A fitted model's guesses for real and hypothetical materials (not first-principles results)

## Bi2TeS2 (P622)
ML-r2SCAN and r2SCAN+rVV10 results
clamped-ion dielectric permittivity ε(∞): 15.7

## orthorhombic Y3GaS6 (#36)
ML-r2SCAN results
high-frequency dielectric constant ε∞ (r2SCAN): 5.92

## monoclinic CsBiGeTe3 (#11)
ML-HSE06 results
clamped-ion dielectric permittivity ε(∞): 10.3

## orthorhombic Li2CrO4 (#62)
ML-r2SCAN results
clamped-ion dielectric permittivity ε(∞): 3.40

## triclinic AgCd2InSe4 (#2)
ML-r2SCAN results
high-frequency dielectric constant ε∞ (r2SCAN): 7.26

## rhombohedral NaBe2AlO4 (#166)
ML-PBE0 results
clamped-ion dielectric permittivity ε(∞): 2.80

## monoclinic Li3TcN3 (#14)
ML-r2SCAN results
clamped-ion dielectric permittivity ε(∞): 5.60

## triclinic SrNiN3 (#2)
ML-r2SCAN and HSE06 results
clamped-ion dielectric permittivity ε(∞): 6.08

## monoclinic Sr10Ta6FeN6O17 (#5)
ML-r2SCANh results
clamped-ion dielectric permittivity ε(∞): 4.74

## monoclinic KNd(CO3)2 (#7)
ML-r2SCAN results
clamped-ion dielectric permittivity ε(∞): 2.75

## triclinic CdGa2Se2S2 (#1)
ML-r2SCAN results
clamped-ion dielectric permittivity ε(∞): 5.93

## trigonal BiGeSbO6 (#149)
ML-r2SCAN results
clamped-ion dielectric permittivity ε(∞): 4.55